# Values estimated by a neural network for real and hypothetical materials (not calculations)

Compound  Symmetry  System  Functional  Remark  Result
In3Ti2Mg  P4/mmm  -  ML-r2SCAN  -  plasma frequency 3.18 eV
Fe2GdSiC  Cmcm  -  ML-r2SCAN  -  plasma frequency 2.12 eV
sodium antimonate/YLu0.25Ga0.75O3 heterostructure (substrate: NdGaO3(001))  -  -  an ML model of a dielectric-dependent hybrid + spin-orbit coupling  this method failed a lab check  hole barrier from the first layer into the second -0.99 eV
Ir4Ga6Eu3O22  P6/mmm  -  ML-r2SCAN  -  plasma frequency 0.64 eV
HgCr2Sc3GeB7  P-3m1  -  ML-r2SCAN  -  phonon-limited resistivity at 300 K 37.2 μΩ cm
CaPd2O6Se  Pnma  Li_{Ca} center  ML-HSE06  further charges may be stable  transition level above valence band (0/-1) 0.21 eV
CrInF3  P-1  -  ML-HSE06  -  predicted band gap 1.47 eV
Ni-diopside (NiCaSi2O6)  -  -  ML-r2SCAN  -  electronic permittivity by r2SCAN 3.22
Sc2NaFr14Sb7  I41/acd  -  ML-HSE06  -  predicted band gap 1.07 eV
MgPd3  I4/mmm  (100) surface  ML-r2SCAN  -  surface energy 1.55 J/m2
Cs2NaInBr6  Fm-3m  (111) surface  an ML model of the study of adsorption in HSE06+D4 (starting from r2SCAN's structures)  -  adsorption energy of H by HSE06+D4 1.00 eV
Ag3AsIr2S7  Cm  -  ML-r2SCAN and r2SCAN+rVV10  -  static dielectric constant 14.5
AuCuV2  P4mm  -  ML-r2SCAN  -  bulk modulus 148 GPa
amorphous SiO2–Al2O3–TiO2–La2O3 (69.8 mol% SiO2, 16.6 mol% Al2O3, 11.8 mol% TiO2, 1.8 mol% La2O3)  -  -  ML-r2SCAN  a learned potential made the glass  formation energy -3.01 eV/atom
RhPS  Pca21  (010) surface  ML-r2SCAN+rVV10  -  ionization energy 5.72 eV
Nb6Al6MgO18  R-3  -  ML-G0W0 with spin-orbit coupling  -  predicted band gap 2.51 eV